Values estimated by a neural network

## cubic SrO(100)/fcc Co(100) stack, coincidence cell 4
ML-r²SCAN+rVV10 results
remark: this method failed a lab check
work of interfacial separation: 1.11 J/m²

## cementite-type Cr3C(010)/tetragonal Cu2CdGeSe4(001) stack
ML-r²SCAN+rVV10 results
remark: this method failed a lab check
work of interfacial separation: 3.15 J/m²

## F-43m ZnS(110) on F-43m KGdSi(110)
ML-r²SCAN+rVV10 results
remark: this method failed a lab check
work of interfacial separation: 1.07 J/m²

## orthorhombic P(010)/tetragonal CuGaS2(101) stack
ML-r²SCAN+rVV10 results
remark: this method failed a lab check
work of interfacial separation: 0.36 J/m²